Properties predicted by machine learning (not first-principles results).

With ML-DFT-r2SCAN, we obtain for TaCoCrZr in F-43m an interband ε2 (1.5 eV) of 31.0.
Calculations on non-crystalline Si33Al6.5Ca1.2O23.7N35.5 with ML-r2SCAN+rVV10 (remark: a learned potential made the glass) yield a mean coordination of the cations of 4.10.
Calculations on MoW2O8 in P-3m1 with ML-DFT-HSE06 yield a reflectance below the gap of 0.151.
Calculations on Ca2(PO4)Cl in Pna2_1 with ML-r2SCAN+U and HSE06 yield a largest longitudinal d of 6.6 pC/N.
Calculations on Nb2Pd9Sb in P4/mmm with ML-DFT-r2SCAN yield an interband ε2 (1 eV) of 41.5.
With ML-DFT-r2SCAN, we obtain for Hf2Pt4SnAl3 in P-4m2 an absorption of a small sphere in water (400 to 700 nm) of 15.1 μm²/μm³.
Calculations on LaBiO3 in P32 with ML-DFT-r2SCAN yield an electron density of states mass of 2.21 m_e.
With ML-r2SCAN shifted to the HSE06 gap, we obtain for Ba3CrPu2O9 in C2/m an onset of direct absorption at 10 per μm of 2.43 eV.
With ML-r2SCAN+rVV10, we obtain for In7S10 in R32 a density of 4.12 g/cm³.
With ML-DFT-r2SCAN, we obtain for lanthanum sulfofluoride (LaSF) in P6_3/mmc a Poisson ratio of 0.302.
Calculations on FeMo2F11 in Ibam with ML-r2SCAN+U yield a distance to the next valence band of its spin of 0.005 eV.
With ML-DFT-r2SCAN, we obtain for LiLaS2 in P-3m1 a hole mass (along c) of 0.42 m_e.
Calculations on Ca2OZn7 in P-4m2 with ML-DFT-r2SCAN yield an absorption of a small sphere in water (700 to 1350 nm) of 3.83 μm²/μm³.
Calculations on NaBa3Zn3(BO3)3F4 in R3m (at 300 K) with ML-DFT-r2SCAN yield a lattice thermal diffusivity of 0.56 mm²/s.
Calculations on ThPtAl in P-62m with ML-DFT-r2SCAN yield a daylight through a 10 nm film of 20.8 %.
Calculations on Gd2Se3O12 in Pba2 (300 K) with ML-DFT-r2SCAN yield a lattice thermal diffusivity of 0.40 mm²/s.
With ML-DFT-r2SCAN, we obtain for ScBa2Mg3 in P-62m an absorption of a small sphere in water (400 to 700 nm) of 30.0 μm²/μm³.
With ML-r2SCAN+rVV10 shifted to the HSE06 gap, we obtain for Al2As2Se6 in R3 a birefringence at long wavelengths of 0.36.
With ML-DFT-r2SCAN, we obtain for Hf8C4ON3 in Cccm an interband ε2 (0.5 eV) of 54.
With ML-DFT-r2SCAN, we obtain for Sc6RuIn5 in Cmmm a magnetisation of 0.020 T.
Calculations on La10Bi5Se3O2 in P63/mmc with ML-DFT-r2SCAN yield a sunlight absorbed by an opaque piece of 62.2 %.
With ML-DFT-r2SCAN, we obtain for SrIr2InGe in R3m an interband ε2 (0.5 eV) of 38.1.
Calculations on Sc5Cd6Mo2Rh4W3 in Cm with ML-DFT-r2SCAN yield an interband ε2 (1.5 eV) of 29.2.
Calculations on AgZr2S4 in Fd-3m with ML-DFT-r2SCAN yield a formation energy with spin-orbit coupling of -1.51 eV/atom.
With ML-r2SCAN+rVV10, we obtain for the BaO(001)–Sc(0001) interface a spacing of 2.30 Å.
Calculations on CoAu2Mo2Te5 in P2_1/m with ML-r2SCAN+rVV10 yield a cohesive energy of 3.87 eV/atom.
With ML-r2SCAN+rVV10 shifted to the HSE06 gap, we obtain for Cs4K2BiAs in P-6m2 a refractive index at 589 nm of 2.29.
Calculations on Sc4Ga9Pd2O16 in Cmme with ML-DFT-r2SCAN yield a cohesive energy of 5.42 eV/atom.
Calculations on CoNbTeO6 in P2_12_12 with ML-r2SCAN+U+rVV10 yield a vibrational free energy (600 K) of -51 meV/atom.
Calculations on TlGa(PO4)2 in R-3 with ML-DFT-r2SCAN yield a hole mass (in the ab plane) of 3.2 m_e.
Calculations on C16H11F3N2O3 in P-1 with ML-r2SCAN+rVV10 yield a cohesive energy of 5.20 eV/atom.